Wherever a method is named below, the value is a machine-learned estimate of what it would give, not a calculation or measurement. Some random noise has been added.

ML-estimated HSE06 puts the defect-pair binding energy for the 1NN complex of Au occupying one Mo site with Sb at a site normally held by Mo in monolayer MoSe2 (remark: all defects neutral) at 1.18 eV.
Method: ML-estimated HSE06; property: E_bind (neutral defects, positive = bound); structure: the Mn-Mo pair (MnW–MoW) in tungstenite (tungsten disulfide) (P63/mmc); value: about 0.3 eV.
The binding energy (positive if they attract) (between neutral defects) that ML-estimated HSE06 assigns to a silicon-for-oxygen substitution adjacent to a vanadium interstitial in tetragonal tin monoxide is about 0.71 eV.
For the B–Li complex (Bᵢ–Liᵢ) in AlAs, the association energy (neutral defects, energy cost of separating the pair) expected from ML-estimated HSE06 is 1.45 eV.
For Br on N's site next to Si on N's site in wurtzite AlN (P63mc), ML-estimated HSE06 gives the binding energy of the complex (neutral pair from neutral constituents, isolated defects minus complex) as 3.7 eV.
This section concerns substitutional Bi on the S site adjacent to substitutional P on the S site (BiS–PS) in 2H-tungsten disulphide, whose pair binding energy (positive means attraction) for neutral defects in ML-estimated HSE06 is 0.3 eV.
The ML-estimated HSE06 prediction for the binding energy (positive if they attract) (between neutral defects) of a Zr–W defect pair (Zr$_{\mathrm{i}}$–W$_{\mathrm{Zr}}$) in zirconium silicate (ZrSiO$_{4}$) (I4$_{1}$/amd) is 4.30 eV.
The entry for the complex formed by platinum at the nitrogen position and selenium at the oxygen position in orthorhombic disilicon dinitride oxide (Si$_{2}$N$_{2}$O) (Cmc2$_{1}$) records the ML-estimated HSE06 association energy (neutral defects, > 0 is attractive) as 0.67 eV.
The ML-estimated HSE06 functional places the pairing energy (neutral defects, isolated defects minus complex) for Ag on Si's site next to Fe on Si's site in HfSiO4 (I41/amd) at 0.9 eV.
ML-estimated HSE06 predicts the binding energy (positive if they attract) (between neutral defects) for Si on Se's site next to interstitial Ru in zinc-blende ZnSe (F-43m) to be 3.36 eV.
ML-estimated HSE06 predicts the defect-defect binding energy for a pair of adjacent defects in monolayer MoSe2 comprising substitutional Y on the Mo site and an adsorbed F atom (remark: all defects neutral) to be 1.7 eV.
For Bi on Ti's site next to interstitial Hf in tetragonal SrTiO3 (I4/mcm), the binding energy of the complex (> 0 is attractive) for neutral defects expected from ML-estimated HSE06 is 1.3 eV.
Modelling S at the N position complexed with Nb at the B position in h-boron nitride with ML-estimated HSE06, one finds that the association energy (neutral defects, positive = bound) is 2.56 eV.
